Estimates, from a fitted model

Columns: ML-estimated Young's modulus [GPa]; ML-estimated volume per atom [Å³]; ML-estimated linear coefficient of thermal expansion [10⁻⁶ K⁻¹]
hexagonal La2GeNi9 [P6/mmm, hexagonal] is 155 14.53 12
titanium zirconium boride Ti0.5Zr0.5B2 is 547 9.36 6.4
CdInN10H6 is 29.3 11.51 24
Nd3Si6Sc3Mo7N7 is 249 14.26 9
As6O is 46.5 22.6 15
La0.34Ho2.66NbO7 is 194 13.33 9
hafnium zirconium titanium oxide Hf0.1Zr0.9TiO4 is 215 11.16 7.2
Zn8Mn5 intermetallic is 123 14.38 20